Estimated by a model fitted to DFT

estimated hybrid DFT (HSE06) predicts that Se on O's site next to interstitial F in α-quartz SiO2 (space group P3221) (remark: shallow levels aren't counted) has a transition level below conduction band (+1/0) of 4.9 eV.

ML-estimated hybrid DFT (HSE06) predicts that a calcium dopant on a boron site paired with a zirconium dopant on a boron site in h-BN (space group #194) (remark: shallow levels aren't counted) has a transition level below conduction band (0/-1) of 1.09 eV.